# Machine-learning estimates for known or invented materials (not calculations)

[ML-r2SCAN with hybrid band edges] amorphous Dy0.8Al0.2O1.09N0.27/InAs gate stack (remark: a learned potential made the glass; this method failed a lab check; 4f levels left out): conduction band offset Ec(Dy0.8Al0.2O1.09N0.27) − Ec(InAs) = 2.83 eV
[ML-r²SCAN] tetragonal RhRuZr2 (space group P4/mmm): plasma frequency = 5.30 eV
[ML-r2SCAN+rVV10] Au(111) (Fm-3m) on a Ru(0001) (P63/mmc) substrate (remark: this method failed a lab check): separation work = 3.43 J m-2
[ML-r2SCAN+rVV10 with HSE06 band edges] triclinic HgZn7Te7Se (space group P1), Al substituting for Zn (remark: further charges may be stable): E(0/1-) - E_VBM = 1.77 eV
[ML-HSE] Hg2AsCl (space group I-42d): estimated electronic band gap = 1.04 eV
[ML-r²SCAN] amorphous Fe54Ge16B24C6 (at.%) (remark: a learned potential made the glass): gravimetric density = 7.02 g cm⁻³
[ML-r²SCAN] Y6MgRu (space group I4/mmm): plasma frequency = 2.01 eV
[ML-r2SCAN+rVV10] Fm-3m Al(111) on P63mc BeO(11-20) (remark: this method failed a lab check): separation work = 0.42 J m-2